Estimates for ideal, clean interfaces

formula	functional	remark	work of separation W_sep [J m-2]
P63/m Nb3S4(10-10) on R-3c LaCuO3(11-20)	estimated r2SCAN+rVV10	-	2.6
Sr3BiN(110)/potassium tetrafluoroaluminate (001)	estimated r2SCAN+rVV10	-	0.5
discandium carbide (01-11)/dinickel boride (101)	estimated r2SCAN+rVV10	-	3.7
strontium indate (001)/thorium silicate (110)	estimated r2SCAN+rVV10	-	1.5
LaZn5(10-10)/AlGaN2(100) [wurtzite (11-20)]	estimated r2SCAN+rVV10	this method failed a lab check: work of separation	2
ruthenium dioxide (100)/tungsten diboride (0001)	estimated r2SCAN+rVV10	-	4.8
strontium stannate (001) (orthorhombic perovskite structure)–beryllium(0001) interface	estimated r2SCAN+rVV10	this method failed a lab check: a work of adhesion's change between two substrates	2.3
scandium monotelluride (10-13)/chromium antimonide (0001)	estimated r2SCAN+rVV10	-	1.5
ferroelectric orthorhombic hafnium oxide (110)/potassium magnesium fluoride (100)	estimated r2SCAN+rVV10	-	1.3
Li(110) on Ta2O5(111) (B-type pentoxide structure)	estimated r2SCAN+rVV10	this method failed a lab check: a work of adhesion's change between two substrates	1.9
YRh2(100)/cubic cadmium sulfide (100)	estimated r2SCAN+rVV10	this method failed a lab check: work of separation	2.2
Ir3Si(101)/lead(II) oxide (100)	estimated r2SCAN+rVV10	this method failed a lab check: work of separation	1.1
PdCoO2(01-12)/chromium nitride (100)	estimated r2SCAN+rVV10	this method failed a lab check: work of separation	2.9
hexagonal yttrium disilicide (10-11)/titanium aluminide (110)	estimated r2SCAN+rVV10	-	2.5
P63/mcm Zr5Si3(10-10) on P4/mbm Hf3Ge2(100)	estimated r2SCAN+rVV10	-	3.3
P63/mmc Ti2AlN(0001) on Cmcm CaAg(001)	estimated r2SCAN+rVV10	-	2.4